Approximate values from a learned model for real and hypothetical materials (not first-principles results).

Compound; Symmetry; Case; Theory; off-diagonal contribution to lattice thermal conductivity in percent
orthorhombic Ga2Te3 (digallium tritelluride); Imm2, orthorhombic; at 300 K; ML-r2SCAN+rVV10; 0.8
orthorhombic ZnBe2Se3; Imm2, orthorhombic; at 300 K; ML-r2SCAN+rVV10; 0.5
monoclinic MgFeTa4O12; C2/c, monoclinic; at 300 K; ML-r2SCAN+U; 13.7
MgV3Cu2SnO12; P21/c; at 300 K; ML-r2SCAN meta-GGA; 16.9
LiBeTiF7; Cm; at 300 K; ML-r2SCAN+U; 31.8
ScIn(AsO4)2; I-4m2; at 300 K; ML-r2SCAN meta-GGA; 5.9
monoclinic BaTbZrN3; P21/m, monoclinic; at 300 K; ML-r2SCAN meta-GGA; 6.2
cubic Rb3ErF6; Fm-3m, cubic; at 300 K; ML-r2SCAN+rVV10; 23.5
tetragonal Na3Sr2F7; I4/mmm, tetragonal; at 300 K; ML-r2SCAN+rVV10; 20.7
orthorhombic Zn2ZrO4; Imma, orthorhombic; at 300 K; ML-r2SCAN meta-GGA; 9.9
orthorhombic Sr3SnO; Imma, orthorhombic; at 300 K; ML-r2SCAN+rVV10; 9.1
rhombohedral KLuS2 (potassium lutetium sulfide); R-3m, rhombohedral; at 300 K; ML-r2SCAN+rVV10; 1.3